# Neural-network predictions for possibly hypothetical materials (not first-principles results)

ML-r2SCAN+rVV10 run on I-4 BPO4(100) on Pnma LaCrO3(100) (remark: this method failed a lab check) finished: ideal work of separation = 1.9 J/m^2
ML-DFT (r2SCAN) run on La5GaIn4 in P4/mmm, tetragonal finished: modulus of rigidity = 22 GPa
ML-r2SCAN+rVV10 run on Bi2Po3 in R-3m, (0001) surface finished: surface energy = 0.2 J/m^2
ML-DFT (r2SCAN) run on Tb3NiC4 in Immm, orthorhombic finished: plasma frequency = 2.7 eV